ML estimates for real and hypothetical materials.

When non-crystalline (Hf0.62Zr0.23Si0.15)O2 is calculated with ML-r2SCAN+rVV10 (remark: a learned potential made the glass), the modulus of elasticity in tension is 133 GPa. We ran ML-r²SCAN on Th5Ti10Si9 (space group P-42m) (remark: without LO-TO splitting) and found that its top zone-centre optical mode is 388 cm^-1. We ran ML-r2SCAN with HSE06's shift on non-crystalline Si-Zr-Al-Ge-O (cation ratio Si:Zr:Al:Ge = 43:21:18:18) (remark: a learned potential made the glass; this method failed a lab check) and found that its predicted Tauc optical gap is 5.8 eV. When migration of the C vacancy in Ba4Si4C3 (space group #4) (path: the easiest) is calculated with ML-r2SCAN on a learned potential's paths, the migration energy is 1.6 eV. We ran ML-HSE on the (100) facet of rubidium potassium iridium hydride Rb2KIrH6 (space group #225) (from the bulk band edges) and found that its ionization potential (IP) is 4.6 eV. When Au2SiSn (space group #160) is calculated with ML-r²SCAN, the bulk modulus B is 92 GPa. We ran ML-r2SCAN with hybrid band edges on amorphous Ta0.7In0.3O2.2 on a MoS2 monolayer substrate (remark: a learned potential made the glass; this method failed a lab check) and found that its conduction-band offset (Ta0.7In0.3O2.2 minus MoS2) is 1.1 eV. We ran ML-r2SCAN+rVV10 on MgWO3(TeO3) (space group #146) and found that its m_h is 3.0 m_0. When amorphous Sr0.7B0.3Se1.15 on Ge is calculated with ML-r2SCAN with hybrid band edges (remark: a learned potential made the glass; this method failed a lab check), the conduction-band offset (Sr0.7B0.3Se1.15 minus Ge) is 2.0 eV. We ran ML-r²SCAN on Gd2Sc2MnFeO8 (space group #72) and found that its bulk modulus B is 159 GPa. We ran ML-r²SCAN on amorphous Bi52Pb39Y9 oxide (remark: a learned potential made the glass) and found that its static dielectric constant is 21. We ran ML-r²SCAN on the magnesium manganese sulfide MgMn4S8 (space group #166) and found that its ΔH_f is -0.9 eV atom⁻¹. We ran ML-r²SCAN on the (113) facet of magnesium indium nitride Mg3InN3 (space group #76) (from the bulk band edges) and found that its ionization potential (IP) is 4.5 eV. When SrNi2SiTe4(010) (space group #23) is calculated with ML-r2SCAN+rVV10, the surface energy σ is 0.3 J/m². When HfO2(11-1) [P2_1/c]/As2O5(100) [P2_12_12_1] is calculated with ML-r2SCAN+rVV10 (remark: this method failed a lab check), the work of separation is 1.5 J/m². When NbP(101) [I4_1md] on Cu2O(111) [Pn-3m] is calculated with ML-r2SCAN+rVV10 with HSE06 band edges (remark: this method failed a lab check), the n-type Schottky barrier height is 0.8 eV. We ran ML-r2SCAN+rVV10 on the (001) surface of SrSn4Se5 (space group I4/m) and found that its ionization potential (IP) is 4.4 eV. We ran ML-r²SCAN on a dilute Ag solute in W (space group Im-3m) and found that its ΔH_sol (elemental solute reference) is 2.7 eV. When AlTiTaO6 (space group P-31c) is calculated with ML-r²SCAN, the m_e* is 2.0 m_0. When C16H10N4 (space group C2) is calculated with ML-r2SCAN+rVV10, the m_h is 5 m_0. When Co on In's site in In3SbP4 (space group P-43m) is calculated with an ML model of the study of a defect (r2SCAN, against HSE06's band edges) (remark: further charges may be stable), the formation energy of the defect with the Fermi level at mid-gap, under growth conditions that favour it is 1.6 eV. When the (310) surface of Y2NbAl3Cu6O12 (space group Im-3) is calculated with ML-RPBE, the CO adsorption energy (RPBE) is -1.3 eV. We ran ML-r²SCAN on SrAg2SiO4(001) (space group #23) (from the bulk band edges) and found that its ionization potential (IP) is 4.4 eV. We ran ML-r²SCAN on the (012) surface of Nb3GaN (space group Fddd) and found that its WF is 4.0 eV.